Within ML-HSE06 hybrid DFT, NaHo2MgZnGaTe7 in I-4 (remark: 4f levels left out) is found to have a predicted Eg of 1.65 eV.
In0.3125Ga0.6875As/AlP0.0625Sb0.9375 on GaSb(001) was studied in ML-HSE06 + spin-orbit coupling (remark: this method failed a lab check), where its conduction band discontinuity ΔEc (positive if higher in AlP0.0625Sb0.9375) equals 1.28 eV.
Li9ScMoO5 in P1, #1 was studied in ML-r2SCAN meta-GGA, where its bulk modulus equals 77 GPa.
Within ML-r2SCAN+rVV10, a two-layer MoCu2S4 slab (remark: this method failed a lab check) is found to have a work of separation of 0.282 J m⁻².
Within ML-r2SCAN+rVV10, C28H26Cl2O4Ti in C2, #5 is found to have a formation energy from the elements of -0.24 eV per atom.
amorphous La67Zr26Si7 oxide was studied in ML-r2SCAN meta-GGA (remark: a learned potential made the glass), where its zero-frequency dielectric constant equals 24.3.
Within ML-r2SCAN+rVV10, P63mc CdSe(10-10) on P-3m1 La2O3(0001) (remark: this method failed a lab check) is found to have a work of separation of 0.59 J m⁻².
Within ML-HSE06 hybrid DFT, Y2MgHfO6 in P21/c, #14 is found to have an electronic contribution to the dielectric constant of 3.83.
Within ML-r2SCAN meta-GGA, a CaGeSiN(001) slab in P4/nmm, #129 is found to have a work function Φ of 3.21 eV.
Within an ML model of the study of adsorption in HSE06+D4 (starting from r2SCAN's structures), the (103) surface of CdCa2GeI2 in F222 is found to have a HSE06-D4 adsorption energy of OH of -1.10 eV.
a film of cobalt monosilicide (110) on Mn3Ga (112) was studied in ML-r2SCAN+rVV10 (remark: this method failed a lab check), where its work of separation equals 3.29 J m⁻².
amorphous Sn58Ge42 oxide was studied in ML-r2SCAN+rVV10 (remark: a learned potential made the glass), where its density equals 5.58 g/cm³.
Within ML-r2SCAN meta-GGA, Rb5Ba5C6Se4O30 in Cmc21 is found to have an ωp of 0.28 eV.
Hg2IrRh in Pnma was studied in ML-r2SCAN meta-GGA, where its ωp equals 3.30 eV.
Sn5VO3 in I4/mmm, #139 was studied in ML-r2SCAN meta-GGA, where its formation energy from the elements equals -0.96 eV per atom.
Zr2Cd3Zn in P4mm was studied in ML-r2SCAN meta-GGA, where its ωp equals 3.75 eV.
Within ML-r2SCAN+rVV10, amorphous B34Si66 (2.244 g/cm3) (remark: a learned potential made the glass) is found to have a modulus of elasticity of 130 GPa.
Within ML-r2SCAN with HSE06 band edges, substitutional O on the N site in Sr2VN3 in Cmce, #64 (remark: further charges may be stable) is found to have a charge-state transition level (+/0) referenced to the VBM of 2.28 eV.
a Ca2CuNbO6(100) slab in P21/c, #14 (from the bulk band edges) was studied in ML-r2SCAN+U, where its IP equals 6.68 eV.
Within ML-r2SCAN+rVV10, a two-layer TaPt2TeSe slab (remark: this method failed a lab check) is found to have a work of separation of 0.390 J m⁻².
Substitutional Cr on the Sb site in Ba2LaSbO6 in R-3, #148 was studied in ML-r2SCAN with HSE06 band edges (remark: further charges may be stable), where its charge-state transition level (0/−) referenced to the VBM equals 1.94 eV.
tin selenide monolayer supported on zirconium silicon sulfide was studied in ML-r2SCAN+rVV10, where its unrelaxed work of adhesion equals 0.39 J m⁻².
Within ML-HSE06 + spin-orbit coupling, the Al0.6875Ga0.3125As0.5P0.5/Al0.0625Ga0.9375As0.5625Sb0.4375 heterojunction, strained to AlP (001) (remark: this method failed a lab check) is found to have a valence band discontinuity ΔEv (positive if higher in Al0.6875Ga0.3125As0.5P0.5) of -1.33 eV.
Within ML-r2SCAN+rVV10, KBaPS4 in Pnma is found to have an electron effective mass m* of 0.77 m0.